formula  symmetry  case  method  lattice thermal conductivity [W/(m K)]
Ca$_{11}$ZrB$_6$C$_{18}$  Amm2, #38  at 300 K  ML-r2SCAN  5.9
CdMn$_2$SiO$_4$  Cm, #8  at 300 K  ML-r²SCAN+U  2.51
Ba$_4$LiMn$_2$TeWO$_{13}$  P3m1, #156  at 300 K  ML-r2SCAN  2.07
GdDy$_7$Se$_8$O$_4$  Cm, #8  at 300 K  ML-r2SCAN  2.08